Within ML-r²SCAN, Rb6PuSb2O5F12 (space group Pbcm) is found to have a formation energy of -2.75 eV/atom.
Within ML-HSE, interstitial F in K2Co2F7 (space group Ama2) (remark: further charges may be stable) is found to have a transition level ε(+/0) measured from the VBM of 0.58 eV.
PtGeSe(010) (Pca21) with a Ni3Sn4(100) (C2/m) overlayer was studied in ML-r²SCAN+rVV10 (remark: this method failed a lab check), where its separation work equals 1.83 J m⁻².
The (101) surface of MgCoNi2C (space group P4/mmm) was studied in ML-BEEF-vdW, on RPBE's structures, where its energy of adsorption E_ad of hydrogen at the BEEF-vdW level equals -0.56 eV.
SrLaCuGaO5 (space group Cm) was studied in ML-r²SCAN, where its CBM effective mass equals 1.15 m_0.
Within an ML model of the study of adsorption in HSE06 (starting from r²SCAN's structures), the (101) surface of Sr2Ti9Pb3O23 (space group P4/mmm) is found to have an energy of fluorine adsorption with the Heyd–Scuseria–Ernzerhof (HSE06) functional of 0.64 eV.
Re2C (space group Pbcn) was studied in ML-GGA-PBEsol, where its bulk modulus K equals 367 GPa.
ZrGe on InGaP2(001) was studied in ML-r²SCAN, where its interfacial energy equals 0.13 J m⁻².
Within ML-r²SCAN+rVV10 with HSE06 band edges, the N_Se defect in SnSeS (space group P3m1) (remark: further charges may be stable) is found to have a transition level ε(0/-) measured from the VBM of 0.92 eV.
Within ML-r²SCAN+U, with HSE06's ε∞, Fe2MoOsO6 (space group P-4m2) is found to have an ε_s of 21.0.
Within ML-r²SCAN, the (100) surface of Sc4GaS3 (space group I4/mmm) is found to have a work function of 3.40 eV.
Cu2Si2Cd (space group P4/mbm) was studied in ML-r²SCAN, where its bulk modulus K equals 108 GPa.
melt-quenched amorphous Co48Fe42Zr10 was studied in ML-r²SCAN (remark: a learned potential made the glass), where its formation energy relative to the pure elements equals 0.02 eV/atom.
the crystalline Nb3MoN4/a-ZrO2 interface, with 2 interfacial O atoms per nm² was studied in ML-r²SCAN (remark: a learned potential made the glass), where its ideal work of separation with unrelaxed surfaces equals 3.84 J m⁻².
Rb3Pu3UAs4S38 (space group I-4m2) was studied in ML-HSE, where its optical dielectric constant equals 4.59.
Cs10SnGe3MoS16 (space group R3) was studied in ML-HSE, where its predicted bandgap equals 2.16 eV.